Surrogate-model predictions for materials that may not exist (not calculations).

SrSeO4 (P21/c, no. 14); ML-r2SCAN shifted to the HSE06 gap; refractive index at long wavelengths: 1.7
MgAlSi10BO24 (P1, no. 1); ML-r2SCAN shifted to the HSE06 gap; refractive index at long wavelengths: 1.48
rubidium bismuth selenide (RbBiSe2) (C2/c, no. 15); ML-r2SCAN+rVV10 shifted to the HSE06 gap; refractive index at long wavelengths: 2.6
silver bismuth copper telluride (AgBi2CuTe4) (Pmn21, no. 31); ML-r2SCAN+rVV10 shifted to the HSE06 gap; refractive index at long wavelengths: 3.9
C15H9F5N2O2 (P-1, no. 2); ML-r2SCAN+rVV10 shifted to the HSE06 gap; refractive index at long wavelengths: 1.8
cadmium mercury chloride (Cd3HgCl8) (R-3m, no. 166); ML-r2SCAN+U+rVV10 shifted to the HSE06 gap; refractive index at long wavelengths: 1.9
Y2Si4CN6 (P21/c, no. 14); ML-r2SCAN shifted to the HSE06 gap; refractive index at long wavelengths: 2.2
Cu2ZrTe2S (C2/m, no. 12); ML-r2SCAN shifted to the HSE06 gap; refractive index at long wavelengths: 3.4
strontium aluminum vanadium oxide (Sr2AlVO6) (C2/m, no. 12); ML-r2SCAN shifted to the HSE06 gap; refractive index at long wavelengths: 2.3
PtVO3 (R-3); ML-r2SCAN+U shifted to the HSE06 gap; refractive index at long wavelengths: 3.2
Rb2YTaBr2Cl8 (I4/mmm, no. 139); ML-r2SCAN+rVV10 shifted to the HSE06 gap; refractive index at long wavelengths: 1.8
lanthanum tungsten oxide (La6WO12) (R-3, no. 148); ML-r2SCAN shifted to the HSE06 gap; refractive index at long wavelengths: 2.1
Cs2CuAtO6 (C2/m, no. 12); ML-r2SCAN+U shifted to the HSE06 gap; refractive index at long wavelengths: 1.9
calcium manganese vanadium oxide (Ca13Mn8V4O35) (P-1, no. 2); ML-r2SCAN+U shifted to the HSE06 gap; refractive index at long wavelengths: 2.5
C16H20CuO10 (P-1, no. 2); ML-r2SCAN+rVV10 shifted to the HSE06 gap; refractive index at long wavelengths: 1.7
Cs3YF6 (I4/mmm); ML-r2SCAN shifted to the HSE06 gap; refractive index at long wavelengths: 1.45
SrZnAl2S5 (P21); ML-r2SCAN shifted to the HSE06 gap; refractive index at long wavelengths: 2.1
Ag2NbNpO6 (C2/m); ML-r2SCAN shifted to the HSE06 gap; refractive index at long wavelengths: 2.3
strontium rhodium oxide (Sr11Rh4O24) (I41/a, no. 88); ML-r2SCAN shifted to the HSE06 gap; refractive index at long wavelengths: 2.9
bismuth mercury selenide (Bi4HgSe7) (Cm, no. 8); ML-r2SCAN+rVV10 shifted to the HSE06 gap; refractive index at long wavelengths: 3.9
gadolinium titanium oxide (Gd2TiO5) (P21/c, no. 14); ML-r2SCAN shifted to the HSE06 gap; refractive index at long wavelengths: 2.0
K2CdGeSe4 (I-42m); ML-r2SCAN+rVV10 shifted to the HSE06 gap; refractive index at long wavelengths: 2.3
cesium silver sulfide (CsAgS) (Cmcm, no. 63); ML-r2SCAN+rVV10 shifted to the HSE06 gap; refractive index at long wavelengths: 2.1
Na3Pr2(BO3)3 (P21/c, no. 14); ML-r2SCAN shifted to the HSE06 gap; refractive index at long wavelengths: 1.7